ZnAl2SiO6 in C2/c by ML-r²SCAN → elastic modulus c$_{44}$ 36 GPa
YScMgCo in Cmm2 by ML-r²SCAN → elastic modulus c$_{44}$ 35 GPa
Cr$_{5}$PdSr in P4/mmm, #123 by ML-r²SCAN → elastic modulus c$_{44}$ 41 GPa
Au$_{2}$GaMg in P4/mmm, #123 by ML-r²SCAN → elastic modulus c$_{44}$ 32 GPa
Au$_{4}$Sr$_{3}$Zn$_{7}$ in C2/m, #12 by ML-r²SCAN → elastic modulus c$_{44}$ 28 GPa
AgBiF$_{5}$OPd in C2, #5 by ML-r²SCAN → elastic modulus c$_{44}$ 18 GPa
BeCdO$_{2}$ in I$\bar{4}$2d, #122 by ML-r²SCAN → elastic modulus c$_{44}$ 82 GPa
BaPdBi in F-43m by ML-r²SCAN → elastic modulus c$_{44}$ 12 GPa
AlAuS$_{2}$ in P6$_{3}$/mmc, #194 by ML-r²SCAN → elastic modulus c$_{44}$ 11 GPa
AsPdSn in P4/nmm, #129 by ML-r²SCAN → elastic modulus c$_{44}$ 17 GPa
Co$_{3}$Ga$_{3}$Mn$_{3}$OsRu$_{2}$ in F$\bar{4}$3m, #216 by ML-r²SCAN → elastic modulus c$_{44}$ 135 GPa
Ag$_{3}$Sc$_{4}$Zr in P4/mmm, #123 by ML-r²SCAN → elastic modulus c$_{44}$ 48 GPa
CrP in P6$_{3}$/mmc, #194 by ML-r²SCAN → elastic modulus c$_{44}$ 141 GPa
Co$_{17}$Hf$_{2}$Ni$_{4}$Ta$_{3}$ in P4/mmm, #123 by ML-r²SCAN → elastic modulus c$_{44}$ 131 GPa
Na$_{2}$PtS$_{2}$ in Cmc2$_{1}$, #36 by ML-r²SCAN → elastic modulus c$_{44}$ 8 GPa
AgMg$_{2}$Sc in F$\bar{4}$3m, #216 by ML-r²SCAN → elastic modulus c$_{44}$ 53 GPa
AgLa$_{4}$Mo$_{2}$O$_{12}$ in P$\bar{1}$, #2 by ML-r²SCAN+U → elastic modulus c$_{44}$ 42 GPa
La$_{2}$Mo$_{3}$O$_{12}$ in C2/c, #15 by ML-r²SCAN → elastic modulus c$_{44}$ 27 GPa
BaMgTe5Mo6Se8S in C2/c by ML-r²SCAN+rVV10 and r²SCAN → elastic modulus c$_{44}$ 18 GPa
LaO$_{4}$V in I4$_{1}$/a, #88 by ML-r²SCAN → elastic modulus c$_{44}$ 48 GPa
AuHfNiIr in F-43m by ML-r²SCAN → elastic modulus c$_{44}$ 85 GPa
Rb2As3 in Fmmm by ML-r²SCAN+rVV10 → elastic modulus c$_{44}$ 6 GPa
Ti2W2C3 in C2/m by ML-r²SCAN → elastic modulus c$_{44}$ 168 GPa
Al3Nb2Mo3 in Immm by ML-r²SCAN → elastic modulus c$_{44}$ 92 GPa
Ni3Cu2Ga in P4/mmm by ML-r²SCAN → elastic modulus c$_{44}$ 121 GPa
Cu$_{3}$MnSe$_{4}$ in P$\bar{4}$3m, #215 by ML-r²SCAN → elastic modulus c$_{44}$ 17 GPa
CaScCuTe2Se in Cmcm by ML-r²SCAN+rVV10 → elastic modulus c$_{44}$ 23 GPa
Y3PdPt2P3 in P-62m by ML-r²SCAN → elastic modulus c$_{44}$ 62 GPa
CoHfIrY in F$\bar{4}$3m, #216 by ML-r²SCAN → elastic modulus c$_{44}$ 66 GPa
Sn2SbSe in R-3m by ML-r²SCAN+rVV10 → elastic modulus c$_{44}$ 32 GPa
B$_{6}$Ba$_{7}$PdSe$_{18}$ in R$\bar{3}$, #148 by ML-r²SCAN → elastic modulus c$_{44}$ 15 GPa
KNbO$_{2}$ in P$\bar{1}$, #2 by ML-r²SCAN → elastic modulus c$_{44}$ 52 GPa